* BaCu2GeSe4 (P3_121), La on the Ba site: ML-HSE (remark: further charges may be stable) transition level above valence band (+1/0) 1.63 eV
* Ca3Al2GeAs (Imm2): ML-r²SCAN estimated band gap 0.00 eV
* Cd2SeTe(001)/IrSn2 interface: ML-r²SCAN interface energy 0.80 J/m²
* Np3Cu2I8Br3 (Pbcn): ML-r2SCAN+rVV10 formation energy -1.18 eV/atom
* amorphous In2O3/InP: ML-r2SCAN with hybrid band edges (remark: a learned potential made the glass; this method failed a lab check) electron barrier -0.82 eV
* Ti7Ga8SnO28 (Pm): ML-HSE (remark: without LO-TO splitting) highest zone-center phonon 887 cm-1
* La5Ba2Sn (I4/mmm): ML-r²SCAN plasma frequency 2.61 eV
* NiRhAl (Im-3m): ML-r²SCAN (remark: without LO-TO splitting) highest zone-center phonon 330 cm-1
* SrSmPaCu3O8 (Cm): ML-r²SCAN (remark: without LO-TO splitting) highest zone-center phonon 684 cm-1
* SrTh(PO4)2 (C2/c): ML-r²SCAN (remark: without LO-TO splitting) highest zone-center phonon 1123 cm-1
* ZnBe3Te4 (P-4m2), (112) surface, from the bulk band edges: ML-HSE ionization potential 5.56 eV
* rhombohedral Cr2O3(0001)/cubic ZnTe(110): ML-r2SCAN+rVV10 (remark: this method failed a lab check) work of separation 0.50 J/m²